## cubic SrMgPtGa [No. 216]
ML-DFT-r2SCAN results
DOS at the Fermi level: 0.514 per eV per atom

## Al2Ni3 [P4/nmm]
ML-DFT-r2SCAN results
DOS at the Fermi level: 0.505 per eV per atom

## TiPdAu2 [P21/m]
ML-DFT-r2SCAN results
DOS at the Fermi level: 0.530 per eV per atom

## Y2TaC2 [P-3m1]
ML-DFT-r2SCAN results
DOS at the Fermi level: 0.427 per eV per atom

## PdFeZn6 [Pm]
ML-DFT-r2SCAN results
DOS at the Fermi level: 0.326 per eV per atom

## orthorhombic Ti2Rh5Pt [No. 55]
ML-DFT-r2SCAN results
DOS at the Fermi level: 0.625 per eV per atom

## tetragonal Al3Ga9Ag7Pt4 [No. 81]
ML-DFT-r2SCAN results
DOS at the Fermi level: 0.264 per eV per atom

## monoclinic Sc4SiS3 [No. 13]
ML-DFT-r2SCAN results
DOS at the Fermi level: 0.341 per eV per atom

## orthorhombic Hf5Zr2Ge3B17 [No. 62]
ML-DFT-r2SCAN results
DOS at the Fermi level: 0.166 per eV per atom

## orthorhombic Ni2Cu2Au3 [No. 65]
ML-DFT-r2SCAN results
DOS at the Fermi level: 0.494 per eV per atom

## MnFe2Zn2 [I4/mmm]
ML-DFT-r2SCAN results
DOS at the Fermi level: 0.534 per eV per atom

## orthorhombic ScPd2In3 [No. 26]
ML-DFT-r2SCAN results
DOS at the Fermi level: 0.359 per eV per atom

## hexagonal La3Rh2Ga4 [No. 174]
ML-DFT-r2SCAN results
DOS at the Fermi level: 0.654 per eV per atom

## tetragonal VFe2Cu [No. 123]
ML-DFT-r2SCAN results
DOS at the Fermi level: 0.463 per eV per atom

## tetragonal Be4AuCd3 [No. 123]
ML-DFT-r2SCAN results
DOS at the Fermi level: 0.241 per eV per atom

## ScSi2 [I41/amd]
ML-DFT-r2SCAN results
DOS at the Fermi level: 0.377 per eV per atom

## hexagonal TiPtAl4 [No. 189]
ML-DFT-r2SCAN results
DOS at the Fermi level: 0.423 per eV per atom

## Mg6RhGa3 [P21/m]
ML-DFT-r2SCAN results
DOS at the Fermi level: 0.300 per eV per atom

## cubic RuMoS [No. 216]
ML-DFT-r2SCAN results
DOS at the Fermi level: 0.425 per eV per atom

## Au12In3Al [P4/mmm]
ML-DFT-r2SCAN results
DOS at the Fermi level: 0.311 per eV per atom

## orthorhombic Ca5HfMg6 [No. 71]
ML-DFT-r2SCAN results
DOS at the Fermi level: 0.74 per eV per atom

## Zr8Ti2Sn [C2/m]
ML-DFT-r2SCAN results
DOS at the Fermi level: 1.02 per eV per atom

## orthorhombic ZrHf2Mo2 [No. 63]
ML-DFT-r2SCAN results
DOS at the Fermi level: 1.12 per eV per atom

## SrZn5In2 [Immm]
ML-DFT-r2SCAN results
DOS at the Fermi level: 0.309 per eV per atom

## trigonal Sc3ZrC2Sb2 [No. 156]
ML-DFT-r2SCAN results
DOS at the Fermi level: 0.492 per eV per atom

## trigonal Ca2Zr2Hg2Ge3 [No. 156]
ML-DFT-r2SCAN results
DOS at the Fermi level: 0.285 per eV per atom

## CaCu2Sn2 [C2/m]
ML-DFT-r2SCAN results
DOS at the Fermi level: 0.336 per eV per atom

## orthorhombic Nb6InSn [No. 65]
ML-DFT-r2SCAN results
DOS at the Fermi level: 0.685 per eV per atom

## hexagonal Mg4Zn3 [No. 191]
ML-DFT-r2SCAN results
DOS at the Fermi level: 0.311 per eV per atom

## triclinic Ir25Ga4 [No. 2]
ML-DFT-r2SCAN results
DOS at the Fermi level: 0.86 per eV per atom

## tetragonal La2Ni4NSb3 [No. 115]
ML-DFT-r2SCAN results
DOS at the Fermi level: 0.468 per eV per atom

## tetragonal Y2MgRh4Ge3 [No. 115]
ML-DFT-r2SCAN results
DOS at the Fermi level: 0.594 per eV per atom